Machine-learning estimates, not calculations

compound & theory & remark & result \\
\hline
PrB$_6$(111)/RuP$_2$(001) & ML-estimated r²SCAN+rVV10 & this method failed a lab check: work of separation & ideal work of separation (W$_{sep}$) 2.2 J/m2 \\
NbAs(001)/LuMg(111) & ML-estimated r²SCAN+rVV10 & - & ideal work of separation (W$_{sep}$) 3.4 J/m2 \\
MgAl$_2$C$_2$(10-11)/BaMg$_2$P$_2$(10-11) & ML-estimated r²SCAN+rVV10 & - & ideal work of separation (W$_{sep}$) 0.9 J/m2 \\
RhTe(10-10)/Zr$_5$Te$_6$(11-20) & ML-estimated r²SCAN+rVV10 & - & ideal work of separation (W$_{sep}$) 1.3 J/m2 \\
Pm-3m PrHg(110) on C2/m Ni3Sn4(100) & ML-estimated r²SCAN+rVV10 & - & ideal work of separation (W$_{sep}$) 2.5 J/m2 \\
Cmcm ZrSi2(010) on Pna21 CdP2(100) & ML-estimated r²SCAN+rVV10 & this method failed a lab check: work of separation & ideal work of separation (W$_{sep}$) 1.7 J/m2 \\
P4/mmm TaRu(101) on P21/c SrNb2O6(010) & ML-estimated r²SCAN+rVV10 & this method failed a lab check: work of separation & ideal work of separation (W$_{sep}$) 2 J/m2 \\
TmMg(100)/HfSi(210) & ML-estimated r²SCAN+rVV10 & - & ideal work of separation (W$_{sep}$) 2.7 J/m2 \\
Pm-3m BaSnO3(110) on P-4m2 InGaAs2(100) [zincblende (110)] & ML-estimated r²SCAN+rVV10 & - & ideal work of separation (W$_{sep}$) 1.4 J/m2 \\
Ti(10-11)/Rb$_2$PtS$_2$(011) & ML-estimated r²SCAN+rVV10 & this method failed a lab check: work of separation & ideal work of separation (W$_{sep}$) 1.2 J/m2 \\
BaZnF$_4$(010)/RbNdS$_2$(10-14) & ML-estimated r²SCAN+rVV10 & - & ideal work of separation (W$_{sep}$) 0.7 J/m2 \\
Ca(001) on Ta-ended Ta2N(0001) (ε-Fe2N structure) & ML-estimated r²SCAN+rVV10 & this method has passed no lab check, and failed one on pairs that react & separation work 2.3 J/m2 \\
Fm-3m SnF3(110) on Pbca HfO2(010) & ML-estimated r²SCAN+rVV10 & - & ideal work of separation (W$_{sep}$) 1.5 J/m2 \\
Hf(0001)/Ca$_4$As$_2$O(001) & ML-estimated r²SCAN+rVV10 & this method failed a lab check: work of separation & ideal work of separation (W$_{sep}$) 1.4 J/m2 \\
Bi$_3$Se$_4$(0001)/Li$_3$P(10-10) & ML-estimated r²SCAN+rVV10 & this method failed a lab check: work of separation & ideal work of separation (W$_{sep}$) 0.3 J/m2 \\
Ag(001) on V2C(111) (ζ-Fe2N structure) & ML-estimated r²SCAN+rVV10 & this method has passed no lab check, and failed one on pairs that react & separation work 2.5 J/m2 \\
ZrTe$_3$(001)/Co$_2$Si(101) & ML-estimated r²SCAN+rVV10 & - & ideal work of separation (W$_{sep}$) 1.6 J/m2 \\
cubic ZnS(110)/Y$_2$MoO$_6$(110) & ML-estimated r²SCAN+rVV10 & - & ideal work of separation (W$_{sep}$) 0.4 J/m2 \\
Be(10-10)/AgCu$_2$PS$_4$(010) & ML-estimated r²SCAN+rVV10 & this method failed a lab check: work of separation & ideal work of separation (W$_{sep}$) 1.2 J/m2 \\
Ni$_3$Sn$_4$(100)/Sr$_2$B$_2$O$_5$(100) & ML-estimated r²SCAN+rVV10 & this method failed a lab check: work of separation & ideal work of separation (W$_{sep}$) 0.9 J/m2 \\
cubic CdS(111)A/GaAs(111)A & ML-estimated r²SCAN+rVV10 & - & ideal work of separation (W$_{sep}$) 0.9 J/m2 \\
ThGe(100)/TiO$_2$(100) (P4$_2$/mnm) & ML-estimated r²SCAN+rVV10 & this method failed a lab check: work of separation & ideal work of separation (W$_{sep}$) 1.1 J/m2 \\
I4/mmm Bi2O2Se(112) on Fm-3m CaF2(111) & ML-estimated r²SCAN+rVV10 & - & ideal work of separation (W$_{sep}$) 0.4 J/m2 \\
P63/mmc Sr(10-10) on P-3m1 CaZn2As2(0001) & ML-estimated r²SCAN+rVV10 & this method failed a lab check: work of separation & ideal work of separation (W$_{sep}$) 1.4 J/m2 \\
TaC(100)/Hf$_3$Si$_2$(100) & ML-estimated r²SCAN+rVV10 & - & ideal work of separation (W$_{sep}$) 2.9 J/m2 \\
interface between Na(110) and B-type pentoxide-type Nb$_2$O$_5$(111) & ML-estimated r²SCAN+rVV10 & this method failed a lab check: a work of adhesion's change between two substrates & separation work 1.3 J/m2 \\
P4/mmm CuAu(110) on P3121 IrGe4(0001) & ML-estimated r²SCAN+rVV10 & - & ideal work of separation (W$_{sep}$) 2.3 J/m2 \\
Fm-3m Cu(100) on F-43m BeS(110) & ML-estimated r²SCAN+rVV10 & this method failed a lab check: work of separation & ideal work of separation (W$_{sep}$) 1 J/m2 \\
Zr$_5$Si$_3$(10-10)/Ca$_3$WO$_6$(10-1) & ML-estimated r²SCAN+rVV10 & this method failed a lab check: work of separation & ideal work of separation (W$_{sep}$) 2.4 J/m2 \\
interface between CuPd(110) and FeB-type TiSi(210) & ML-estimated r²SCAN+rVV10 & this method has passed no lab check, and failed one on pairs that react & separation work 3.7 J/m2 \\
Fm-3m Ir2P(110) on Pm-3n V3Ge(110) & ML-estimated r²SCAN+rVV10 & - & ideal work of separation (W$_{sep}$) 5.4 J/m2 \\
Nb$_2$AlC(0001)/hexagonal NbN(10-11) & ML-estimated r²SCAN+rVV10 & - & ideal work of separation (W$_{sep}$) 4.4 J/m2 \\